glassy Si–C–N (31 at.% Si, 24 at.% C and 45 at.% N, density 3.157 g/cm³) by ML-r²SCAN+rVV10 (remark: a learned potential made the glass) -> E<sub>form</sub> -0.6 eV/atom
Cd<sub>0.8125</sub>Mg<sub>0.1875</sub>S<sub>0.375</sub>Se<sub>0.625</sub>/Hg<sub>0.5</sub>Cd<sub>0.375</sub>Mg<sub>0.125</sub>S<sub>0.5625</sub>Te<sub>0.4375</sub> heterojunction (substrate: ZnTe(110)) by ML-HSE06 with spin–orbit coupling (remark: this method failed a lab check) -> E<sub>c</sub>(Hg<sub>0.5</sub>Cd<sub>0.375</sub>Mg<sub>0.125</sub>S<sub>0.5625</sub>Te<sub>0.4375</sub>) - E<sub>c</sub>(Cd<sub>0.8125</sub>Mg<sub>0.1875</sub>S<sub>0.375</sub>Se<sub>0.625</sub>) -0.4 eV
beryllium tin phosphide (BeSnP<sub>2</sub>) (I-42d), nickel substitutional on tin (NiSn) by ML-r²SCAN with HSE06 band edges (remark: further charges may be stable) -> acceptor ionization energy (-1/0) 0.5 eV
ZnSe/Al<sub>x</sub>Ga<sub>1−x</sub>As (x = 0.875) heterojunction (substrate: ZnSe(001)) by ML-HSE06 with spin–orbit coupling (remark: this method failed a lab check) -> E<sub>v</sub>(ZnSe) - E<sub>v</sub>(Al<sub>0.875</sub>Ga<sub>0.125</sub>As) -0.5 eV
ZnO (0001) with a WSi<sub>2</sub> overlayer by ML-r2SCAN meta-GGA -> areal energy density of the interface -0.3 J m-2
W (110) [Im-3m] on a tetragonal TlSe (110) substrate, lattice match 3 by ML-r²SCAN+rVV10 with HSE06 band edges (remark: this method failed a lab check) -> Schottky barrier to the conduction band 0.1 eV
Li<sub>2</sub>SiSb<sub>2</sub>O<sub>8</sub> (C2/m), neutral lithium vacancy (VLi), at the Li-rich extreme by ML-r2SCAN meta-GGA -> energy of formation 5.6 eV
Tb-Zn-Al compound Tb<sub>4</sub>Zn<sub>3</sub>Al (Im-3m) by ML-r²SCAN+rVV10 (remark: 4f levels left out) -> estimated VBM–CBM gap 0.0 eV
melt-quenched amorphous Fe<sub>0.85</sub>Al<sub>0.1</sub>Ti<sub>0.05</sub> by ML-r2SCAN meta-GGA (remark: a learned potential made the glass; the modulus is about 15% above a fully relaxed glass's) -> elastic modulus 140 GPa
Ta<sub>2</sub>Se<sub>2</sub>Te (P2<sub>1</sub>/m), (10-1)-oriented surface by ML-r²SCAN+rVV10 -> γ<sub>surf</sub> 0.3 J m-2
LiHBrCl (Cm), (13-1)-oriented surface by ML-r²SCAN+rVV10 -> valence band maximum below the vacuum level 7.3 eV
Sr-Ag-Au-Al compound SrAgAu<sub>2</sub>Al<sub>2</sub> (P-3m1), (0001)-oriented surface by ML-r2SCAN meta-GGA -> WF 2.2 eV
calcium platinum telluride (CaPt<sub>3</sub>Te) (P4mm) by an ML model of the bands' velocities (r²SCAN, with PBEsol's spin-orbit correction) -> Drude plasma frequency calculated with r2SCAN 3.7 eV
tantalum aluminum silicide (Ta<sub>2</sub>Al<sub>9</sub>Si) (P-3m1) by ML-r2SCAN meta-GGA -> plasma frequency 4.3 eV
glassy Ge<sub>0.1</sub>Sb<sub>0.23</sub>Te<sub>0.18</sub>S<sub>0.49</sub> by ML-r²SCAN+rVV10 (remark: a learned potential made the glass) -> elastic modulus 19 GPa
Ru (0001)/Al<sub>2</sub>SiO<sub>5</sub> (101) interface by ML-r²SCAN+rVV10 with HSE06 band edges -> Schottky barrier to the conduction band 2.9 eV